At the ML-r2SCAN level, orthorhombic SrRuAl (Pnma) shows a volume-normalised absorption cross-section of a small spherical particle in water over 700–1350 nm of 5.64 μm²/μm³.

At the ML-r2SCAN level, rhombohedral BaMgAgPt (R3m) shows a volume-normalised absorption cross-section of a small spherical particle in water over 700–1350 nm of 6.30 μm²/μm³.

At the ML-r2SCAN level, cubic SmCd (Pm-3m) shows a volume-normalised absorption cross-section of a small spherical particle in water over 700–1350 nm of 5.82 μm²/μm³.

According to ML-r2SCAN, tetragonal TiNb2Mo (P42/mmc) has a volume-normalised absorption cross-section of a small spherical particle in water over 700–1350 nm of 3.47 μm²/μm³.

At the ML-r2SCAN level, Y5CuGa4 (P4/mmm) shows a volume-normalised absorption cross-section of a small spherical particle in water over 700–1350 nm of 3.77 μm²/μm³.

At the ML-r2SCAN level, cubic ScMn5 (F-43m) shows a volume-normalised absorption cross-section of a small spherical particle in water over 700–1350 nm of 4.92 μm²/μm³.

According to ML-r2SCAN, tetragonal Pt2Au9Mo (P-4) has a volume-normalised absorption cross-section of a small spherical particle in water over 700–1350 nm of 3.59 μm²/μm³.

At the ML-r2SCAN level, orthorhombic Y2Cu3Ti5 (Ibam) shows a volume-normalised absorption cross-section of a small spherical particle in water over 700–1350 nm of 5.10 μm²/μm³.

At the ML-r2SCAN level, Cu7Sb13PdRh3 (Cccm) shows a volume-normalised absorption cross-section of a small spherical particle in water over 700–1350 nm of 3.78 μm²/μm³.

According to ML-r2SCAN, trigonal Y3PoSe2 (P-3m1) has a volume-normalised absorption cross-section of a small spherical particle in water over 700–1350 nm of 9.7 μm²/μm³.

At the ML-r2SCAN level, tetragonal Zr30Tl2Bi3C5 (P-42m) shows a volume-normalised absorption cross-section of a small spherical particle in water over 700–1350 nm of 5.05 μm²/μm³.

According to ML-r2SCAN, orthorhombic YNiAl2 (Cmcm) has a volume-normalised absorption cross-section of a small spherical particle in water over 700–1350 nm of 5.06 μm²/μm³.